Surrogate-model predictions

Formula; Method; Remark; Work of separation [J/m²]
film of trigonal PtSe2(0001) on tetragonal WB(112); ML-predicted r2SCAN+rVV10; -; 1.1
R-3m Bi4Se3(0001) on P63/mmc Cr2AlC(0001); ML-predicted r2SCAN+rVV10; -; 2.6
film of tetragonal Zr5Te4(110) on face-centered cubic Pt(100); ML-predicted r2SCAN+rVV10; -; 2.7
film of hexagonal MgB2(10-11) on orthorhombic V2B3(010); ML-predicted r2SCAN+rVV10; -; 4.2
film of inverse perovskite Ti3InN(111) on face-centered cubic Au(111); ML-predicted r2SCAN+rVV10; -; 3.6
film of tetragonal Mo2B(101) on tetragonal RbAgO(110); ML-predicted r2SCAN+rVV10; this method failed a lab check: work of separation; 2
P63mc GaN(10-10) on P4/mmm K2PtCl4(001); ML-predicted r2SCAN+rVV10; -; 0.3
film of orthorhombic Y4C5(010) on tetragonal CuGaS2(110); ML-predicted r2SCAN+rVV10; this method failed a lab check: work of separation; 1.8